| formula | method | electron barrier [eV] |
|---|---|---|
| CuAu(101) on LaScO3(100) (orthorhombic perovskite structure) | ML-r2SCAN+rVV10 with HSE06 band edges | 2.77 |
| Cu3Au(111) on HfO2(−111) (baddeleyite structure) | ML-r2SCAN+rVV10 with HSE06 band edges | 2.10 |